Cs20Al3InPb32 (R-3m)
functional: ML-r2SCAN+rVV10
predicted spin-orbit-corrected direct band-gap energy: 0.62 eV

Ag₂LuAlTe₄ (#82)
functional: ML-r2SCAN+rVV10
predicted spin-orbit-corrected direct band-gap energy: 1.79 eV

K₂PbTiO₄ (#10)
functional: ML-HSE06
predicted spin-orbit-corrected direct band-gap energy: 3.11 eV

BaTaF₇ (#11)
functional: ML-r²SCAN
predicted spin-orbit-corrected direct band-gap energy: 6.33 eV

Ca₃W₂O₉ (#166)
functional: ML-GW (G0W0 from r2SCAN)
predicted spin-orbit-corrected direct band-gap energy: 4.24 eV

PbSn₃I₈ (#166)
functional: ML-HSE06
predicted spin-orbit-corrected direct band-gap energy: 2.05 eV

B₁₂H₈ISeO₂ (#43)
functional: ML-HSE06
predicted spin-orbit-corrected direct band-gap energy: 3.52 eV

Rb₄Sr₅Al₄F₂₆ (#14)
functional: ML-HSE06
predicted spin-orbit-corrected direct band-gap energy: 8.89 eV

Ba9Zn4Ag6Hg2Se18 (Cm)
functional: ML-r2SCAN+rVV10
predicted spin-orbit-corrected direct band-gap energy: 1.16 eV

SrScIO6 (P312)
functional: ML-r²SCAN
predicted spin-orbit-corrected direct band-gap energy: 3.31 eV

Cs₂SnGe₃O₉ (#176)
functional: ML-r²SCAN
predicted spin-orbit-corrected direct band-gap energy: 3.78 eV

Cs₂KTl₃Br₆ (#12)
functional: ML-HSE06
predicted spin-orbit-corrected direct band-gap energy: 3.94 eV

KNbS₄ (#15)
functional: ML-GW (G0W0 from r2SCAN)
predicted spin-orbit-corrected direct band-gap energy: 1.88 eV

KNa₂GaI₄ (#10)
functional: ML-HSE06
predicted spin-orbit-corrected direct band-gap energy: 3.69 eV

BiPS₄ (bismuth tetrathiophosphate) (#15)
functional: ML-HSE06
predicted spin-orbit-corrected direct band-gap energy: 1.99 eV

LaBiTeO₆ (#163)
functional: ML-HSE06
predicted spin-orbit-corrected direct band-gap energy: 3.78 eV

Tl2RbLuF6 (Fm-3m)
functional: ML-HSE06
predicted spin-orbit-corrected direct band-gap energy: 5.30 eV

NiZrBr6 (P-31c)
functional: ML-HSE06
predicted spin-orbit-corrected direct band-gap energy: 3.47 eV

RbBi₂SbO₆ (#146)
functional: ML-r²SCAN
predicted spin-orbit-corrected direct band-gap energy: 2.70 eV

CsRbAuSb (#11)
functional: ML-HSE06
predicted spin-orbit-corrected direct band-gap energy: 1.50 eV

Na₃Ca₆Nd₃Si₂Se₁₅ (#7)
functional: ML-HSE06
remark: 4f levels left out
predicted spin-orbit-corrected direct band-gap energy: 2.05 eV

Sb2Te4As2SeS (Pnma)
functional: ML-HSE06
predicted spin-orbit-corrected direct band-gap energy: 0.57 eV

SrTa₂O₃(PO₄)₂ (#127)
functional: ML-HSE06
predicted spin-orbit-corrected direct band-gap energy: 4.36 eV

KPaOBr₄ (#12)
functional: ML-HSE06
predicted spin-orbit-corrected direct band-gap energy: 3.53 eV